# Approximate values from a learned model for known or invented materials (not first-principles results)

ML-r2SCAN run on a-LaZrOxNy (La:Zr = 51:49, O:N = 77:23) (remark: a learned potential made the glass) finished: static dielectric constant = 26.3
ML-r2SCAN run on a-Si₀.₆₄K₀.₃₆O₁.₄₆ (remark: a learned potential made the glass) finished: static dielectric constant = 5.74
ML-r2SCAN run on amorphous Zr71Nb23Si6 oxide (remark: a learned potential made the glass) finished: static dielectric constant = 22.3
ML-r2SCAN run on a-Hf₀.₁₇Ge₀.₄₄Te₀.₂₅S₀.₁₄ (remark: a learned potential made the glass) finished: static dielectric constant = 23.4
ML-r2SCAN run on amorphous Nb20As21Sn8Hf51 (remark: a learned potential made the glass) finished: static dielectric constant = 18.7
ML-r2SCAN run on amorphous Ga39Bi37As24 oxide (remark: a learned potential made the glass) finished: static dielectric constant = 15.8
ML-r2SCAN run on amorphous Ti60Mn40 oxide (remark: a learned potential made the glass) finished: static dielectric constant = 22.4
ML-r2SCAN run on a-La₀.₇₂Hf₀.₁₆Zr₀.₁₂O₁.₆₄ (remark: a learned potential made the glass) finished: static dielectric constant = 25.3
ML-r2SCAN run on a-Sn₀.₀₇Ge₀.₂₅Si₀.₁₂Se₀.₅₆ (remark: a learned potential made the glass) finished: static dielectric constant = 14.5
ML-r2SCAN run on a-Ge₀.₂P₀.₁₆Se₀.₆₄ (remark: a learned potential made the glass) finished: static dielectric constant = 8.7
ML-r2SCAN run on Zr₀.₅₃Ga₀.₂Ta₀.₁₃Ge₀.₁₄ metallic glass (remark: a learned potential made the glass) finished: static dielectric constant = 18.1
ML-r2SCAN run on a-As₀.₅₂S₀.₄₈ (remark: a learned potential made the glass) finished: static dielectric constant = 9.8
ML-r2SCAN run on a-Al₀.₈₉Sc₀.₁₁O₁.₅ (remark: a learned potential made the glass) finished: static dielectric constant = 9.5
ML-r2SCAN run on amorphous As39Sb5Se56 (remark: a learned potential made the glass) finished: static dielectric constant = 12.8
ML-r2SCAN run on amorphous Hf47B36Si17 oxide (remark: a learned potential made the glass) finished: static dielectric constant = 9.8
ML-r2SCAN run on amorphous Si76P24 oxynitride with 64% N (remark: a learned potential made the glass) finished: static dielectric constant = 6.99
ML-r2SCAN run on a-Te₀.₆₅Ta₀.₂₈Ti₀.₀₇O₂.₁₄ (remark: a learned potential made the glass) finished: static dielectric constant = 22.8
ML-r2SCAN run on a-In₀.₁₂Sb₀.₁Te₀.₇₈ (remark: a learned potential made the glass) finished: static dielectric constant = 37.8
ML-r2SCAN run on a-SiBAlOxNy (Si:B:Al = 80:16:4, O:N = 28:72) (remark: a learned potential made the glass) finished: static dielectric constant = 7.06
ML-r2SCAN run on a-Si₀.₇₆Y₀.₁₅Al₀.₀₉O₁.₈₈ (remark: a learned potential made the glass) finished: static dielectric constant = 5.72
ML-r2SCAN run on amorphous Ni68Nb16Al16 oxide (remark: a learned potential made the glass) finished: static dielectric constant = 14.0
ML-r2SCAN run on a-Ta₀.₂Ga₀.₀₅Ge₀.₄₆S₀.₂₉ (remark: a learned potential made the glass) finished: static dielectric constant = 20.6
ML-r2SCAN run on a-Ta₀.₅₇Ti₀.₃₃Nb₀.₁O₂.₃₃₅ (remark: a learned potential made the glass) finished: static dielectric constant = 22.4
ML-r2SCAN run on a-In₀.₁₁Hf₀.₀₉Se₀.₆₃S₀.₁₇ (remark: a learned potential made the glass) finished: static dielectric constant = 13.2
ML-r2SCAN run on amorphous Ge80Ga7Pr7Si6 oxide (remark: a learned potential made the glass) finished: static dielectric constant = 7.24
ML-r2SCAN run on a-Mg₀.₄₅Si₀.₄₁B₀.₀₇Zr₀.₀₇O₁.₅₁₅ (remark: a learned potential made the glass) finished: static dielectric constant = 7.7
ML-r2SCAN run on a-Sn₀.₆₇Hf₀.₂₁Ge₀.₁₂O₂ (remark: a learned potential made the glass) finished: static dielectric constant = 14.7
ML-r2SCAN run on a-Si₀.₁P₀.₂₃C₀.₆₇ (density 2.628 g/cm³) (remark: a learned potential made the glass) finished: static dielectric constant = 14.9
ML-r2SCAN run on a-Ag₀.₁₄Ge₀.₂S₀.₆₆ (remark: a learned potential made the glass) finished: static dielectric constant = 9.8
ML-r2SCAN run on a-Sb₀.₁₅Te₀.₇₂Se₀.₁₃ (remark: a learned potential made the glass) finished: static dielectric constant = 39.1
ML-r2SCAN run on a-Si₀.₆₄P₀.₃₆O₂.₁₈ (remark: a learned potential made the glass) finished: static dielectric constant = 4.20
ML-r2SCAN run on a-Ge₀.₃₄Sb₀.₁₆Te₀.₅ (remark: a learned potential made the glass) finished: static dielectric constant = 38.2